Surrogate-model predictions

orthorhombic Si₂N₂O in Cmc2₁, no. 36, In_Si-Naᵢ by estimated HSE06 => binding energy of the complex (In_Si⁻ + Naᵢ⁻ → (In_Si-Naᵢ)²⁻, energy released on pairing) 0.19 eV
zincblende GaAs in F4̄3m, no. 216, F_As-Liᵢ by ML-estimated HSE06 => binding energy of the complex (Fermi energy at the conduction band edge, energy released on pairing) 1.35 eV
corundum (Al₂O₃), Be_Al-Mn_Al by ML-HSE06 => binding energy of the complex (neutral defects, energy released on pairing) 1.82 eV
4H-SiC, C_Si-Crᵢ by ML-predicted HSE06 => binding energy of the complex (C_Si⁰ + Crᵢ⁰ → (C_Si-Crᵢ)⁰, energy released on pairing) 1.71 eV